Surrogate-model predictions

With ML-predicted r2SCAN+rVV10, we obtain for hexagonal Ta₅N₆(0001) covered by trigonal Ti₃O(0001) a work of separation of 3.13 J/m².
Calculations on CuZn(110) on KTaO3(110) (cubic perovskite structure) with ML-predicted r2SCAN+rVV10 (remark: this method failed a lab check: a work of adhesion's change between two substrates) yield a work of separation of 0.71 J/m².
With ML-predicted r2SCAN+rVV10, we obtain for hexagonal NiSb(10-11) covered by orthorhombic MoP₂(010) a work of separation of 1.89 J/m².
Calculations on rhombohedral ZnGeO₃(0001) covered by tetragonal CoGa₃(111) with ML-predicted r2SCAN+rVV10 (remark: this method failed a lab check: work of separation) yield a work of separation of 1.28 J/m².